Machine-learning estimates, not calculations

Formula & Space group & Case & Method & Remark & Result \\
\hline
4H-SiC & - & complex of Pd at a C site and substitutional Ti on the Si sublattice & ML-predicted HSE06 & shallow levels aren't counted & transition level above valence band (+2/+1) 0.46 eV \\
HfO2 & Pca21 & N atom at an interstitial site [-3], polar orthorhombic & estimated r2SCAN & - & migration barrier 1.33 eV \\
wurtzite GaN & - & N interstitial with O at an interstitial site as its nearest neighbour & ML-predicted HSE06 & - & binding energy (positive if they attract) (Fermi level at the conduction band's bottom) 0.29 eV \\
alpha-Al2O3 & R-3c & nearest-neighbour configuration of a single Fe atom replacing Al and Fe occupying one Al site & ML-HSE06 & - & binding energy associated with Fe_Al(+1) + Fe_Al(+1) → Fe_Al–Fe_Al(+2) -0.21 eV \\
diamond cubic Si & Fd-3m & interstitial N atom immediately neighbouring the Li_i defect & estimated HSE06 & shallow levels aren't counted & ε(+1/0) − E_V 0.17 eV \\
monoclinic ZrO2 & P21/c & Li at a site normally held by Zr adjacent to W at a site normally held by Zr & ML-predicted HSE06 & shallow levels aren't counted & +2/+1 level relative to the VBM 0.74 eV \\
zinc-blende GaP & - & nearest-neighbour configuration of the P monovacancy and a vacancy left by a missing P atom & ML-HSE06 & - & complex binding energy, v_P(-1) + v_P(-1) → v_P–v_P(-2) 0.69 eV \\